Estimated by a model fitted to DFT

At the ML-estimated HSE06 level, the first-neighbour pair formed by Ta at a site normally held by Hf and Na substituting for Hf in monoclinic HfO2 (P21/c) shows a binding energy (positive if they attract) (Na_Hf(-3) + Ta_Hf(0) → Na_Hf–Ta_Hf(-3)) of 0.21 eV.
According to ML-predicted HSE06, Ru_Si–V_Si pair [0] in SiC (F-43m) (3C) has a hopping barrier for long-range diffusion of 5.31 eV.
According to estimated HSE06, As on Si's site next to interstitial Li in Si-I has a binding energy for As_Si(+1) + Li_i(+1) + 2 e⁻ → As_Si–Li_i(0) of 0.04 eV.